# Predictions of a model fitted to DFT for materials that may not exist

ML-r2SCAN+U run on MgNiTiO(AsO4)2 (Pnma) finished: shear elastic modulus = 54 GPa
ML-r2SCAN+rVV10 with HSE06 band edges run on cubic CdTe(110)/monoclinic ScAl3N4(010) [wurtzite (11-20)] heterojunction finished: valence band discontinuity ΔEv (positive if higher in CdTe) = 1.27 eV